Estimates, from a fitted model

For each compound: ML-estimated electron affinity [eV]; ML-estimated formation enthalpy [eV/atom]; ML-estimated Debye temperature [kelvins]; ML-estimated fusion temperature [kelvin]; ML-estimated band gap [eV]
Rb2AgAsS3 = 2.3 -0.79 162 786 2.30
AgF4 = 7.1 -0.9 214 407 1.83
Sr3As2O6 = 1.2 -2.5 319 1379 3.74
LiTaH21S3N7 = 2.5 -0.38 285 516 3.64
Tl4Ge3Te2S9 = 4.1 -0.38 165 797 1.91
BaIn2Se2S2 = 3.4 -1.3 198 1299 2.78
ZrPt3O8 = 5.6 -1.4 419 1813 2.14
MgHgC4O4N4 = 2.8 -0.66 257 627 4.21
Sn0.06Hf0.94S2 (space group P-3m1) = 5.0 -1.7 230 1731 1.91
RbP0.1Bi0.9C4S4N4 = 3.0 0.03 184 575 2.98
RbFe2Cl5 = 3.2 -1.5 196 804 3.25
BaCu2SnO4 = 2.8 -1.7 300 1388 1.91
ZnCd2HgSe4 (space group I-4) = 4.8 -0.61 187 1293 1.15
BaAg2Se2 = 3.0 -1.0 182 1378 1.63
BaPO2 = 1.3 -2.6 294 1494 2.88
RbCdN3Cl3C3 = 2.2 -0.43 161 483 5.08